| Crystal | Space group | Method | Result |
|---|---|---|---|
| monoclinic AsGa3 | Cm, monoclinic | ML-r2SCAN+rVV10 | vibrational Helmholtz free energy at 600 K -173 meV/atom |
| HfZrMnNi | P4mm | ML-r2SCAN meta-GGA | electrical resistivity times electron mean free path (ρ·λ) for transport along the best axis 10.0 ×10⁻¹⁶ Ω m² |